Rough figures, taken from calculations and perturbed at random

Formula, Space group, System, Functional, Remark, Result
α-Al2O3, R-3c, C on Al's site next to a vacancy of O, approximate HSE06, C_Al–v_O(-4) can rearrange into a lower defect; C_Al–v_O(-4) may not be converged; C_Al–v_O can rearrange into a lower defect; the host may rearrange around C_Al–v_O(-4); the host may rearrange around C_Al(-3), "complex binding energy (C_Al^3- + V_O^- → (C_Al–V_O)^4-, > 0 is attractive) 2.2 eV"
diamond cubic Si, Fd-3m, N on Si's site next to interstitial Ni, approximate HSE06, the host may rearrange around N_Si–Ni_i(0), "complex binding energy (N_Si^0 + Ni_i^0 → (N_Si–Ni_i)^0, > 0 is attractive) 0.16 eV"
h-BN, P63/mmc, N on B's site next to interstitial H, approximate HSE06, -, "complex binding energy (N_B^0 + H_i^+ → (N_B–H_i)^+, > 0 is attractive) 1.42 eV"
wurtzite GaN, P63mc, Fe on Ga's site next to a vacancy of Ga, approximate HSE06, -, "complex binding energy (Fe_Ga^0 + V_Ga^0 → (Fe_Ga–V_Ga)^0, > 0 is attractive) 0.1 eV"
hafnium dioxide, Pca21, H_i–N_O complex, approximate HSE06, -, "complex binding energy (N_O^- + H_i^+ → (N_O–H_i)^0, > 0 is attractive) 1.19 eV"
beta-Ga2O3, C2/m, Al on Ga's site next to a vacancy of Ga, approximate HSE06, the host may rearrange around Al_Ga–v_Ga(-2); Al_Ga–v_Ga can rearrange into a lower defect; the host may rearrange around v_Ga(-2); v_Ga can rearrange into a lower defect, "complex binding energy (Al_Ga^0 + V_Ga^2- → (Al_Ga–V_Ga)^2-, > 0 is attractive) 0.35 eV"
4H-carborundum, -, P_Si–Ge_Si complex, approximate HSE06, -, "complex binding energy (neutral pair from neutral constituents, > 0 is attractive) -0.18 eV"
monoclinic zirconium oxide, -, F_i–Si_Zr complex, approximate HSE06, Si_Zr–F_i can rearrange into a lower defect; the host may rearrange around Si_Zr–F_i(+2); F_i(+1) can rearrange into a lower defect; F_i can rearrange into a lower defect, "complex binding energy (Fermi level at the host's own trapped hole's level, > 0 is attractive) 0.44 eV"
HfZrO4, Pc, "Sc on Hf's site next to Si on Hf's site, an ordered alloy", approximate HSE06, -, "complex binding energy (neutral pair from neutral constituents, > 0 is attractive) 0.86 eV"
indium gallium zinc oxide, P2/m, "V_Zn–Sn_In complex, modeled as an ordered alloy", approximate HSE06, Sn_In–v_Zn can rearrange into a lower defect, "complex binding energy (Sn_In^+ + V_Zn^2- → (Sn_In–V_Zn)^-, > 0 is attractive) 0.57 eV"
zinc-blende GaAs, F-43m, S on As's site next to Sn on Ga's site, approximate HSE06, -, "complex binding energy (Fermi energy at mid-gap, > 0 is attractive) -0.59 eV"
wurtzite AlN, P63mc, Li on Al's site next to O on N's site, approximate HSE06, -, "complex binding energy (neutral pair from neutral constituents, > 0 is attractive) 5.66 eV"